Surrogate-model predictions

O at an interstitial site in the first coordination shell of the Li interstitial in monoclinic HfO2 (space group P21/c) was studied in ML-estimated HSE06, where its energy lowering upon pairing, Li_i(+1) + O_i(-2) → Li_i–O_i(-1) equals 0.98 eV.
Sn in place of one Al atom paired with Zr substituting for Al in α-Al2O3 was studied in ML-predicted HSE06, where its binding energy (positive if they attract) (Fermi level at the valence band's top) equals -0.39 eV.
Al on Si's site next to interstitial Fe in 3C-SiC was studied in ML-predicted HSE06 (remark: shallow levels aren't counted), where its +1/0 level below the conduction band minimum equals 1.19 eV.
Within surrogate HSE06, F at a Si site paired with interstitial Co in diamond cubic Si is found to have a binding energy at E_F = the conduction band's bottom of 1.74 eV.